Output of a DFT surrogate (not simulated directly):

| Formula | Space group | Case | Method | Valence band maximum below the vacuum level [eV] |
|---|---|---|---|---|
| Mn2Nb2O7(010) | C2/m | from the bulk band edges | ML-r2SCAN+U | 5.94 |
| Sr3GaSe4I | Pnma | (010) surface, from the bulk band edges | ML-r2SCAN+rVV10 | 4.57 |
| PbF2 | P212121 | (001) surface, from the bulk band edges | ML-r2SCAN+rVV10 | 6.71 |
| ordered Hf0.5Ti0.5O2(010) | Pnc2 | from the bulk band edges | ML-DFT-r2SCAN | 8.08 |
| C7H18N2 | Cmc21 | (011) surface, from the bulk band edges | ML-DFT-r2SCAN | 5.14 |
| Sr4Sn5GeO16(100) | Cm | from the bulk band edges | ML-DFT-r2SCAN | 4.45 |
| GaGeO3(0001) | P-31m | from the bulk band edges | ML-DFT-HSE06 | 6.88 |
| Tl2Ra(CrO4)2 | R-3m | (0001) surface, from the bulk band edges | ML-r2SCAN+rVV10 | 5.64 |
| Nb2TiO6(110) | P42/mnm | from the bulk band edges | ML-r2SCAN+U | 4.78 |
| La2MoN4(102) | Pnma | from the bulk band edges | ML-DFT-r2SCAN | 3.90 |
| PtMgSi2O6(31-1) | C2/c | from the bulk band edges | ML-DFT-r2SCAN | 6.28 |
| KMnO4 | Pnma | (120) surface, from the bulk band edges | ML-DFT-HSE06 | 8.84 |
| Li2SnSi3O8 | P63mc | (21-30) surface, from the bulk band edges | ML-DFT-HSE06 | 6.64 |
| Cu7PbAu7Se10(010) | Iba2 | from the bulk band edges | ML-r2SCAN+rVV10 | 5.36 |
| La2CrN4 | Pnma | (100) surface, from the bulk band edges | ML-DFT-HSE06 | 4.53 |
| La3RhO5(OH)3(001) | P21/m | from the bulk band edges | ML-r2SCAN+U | 4.02 |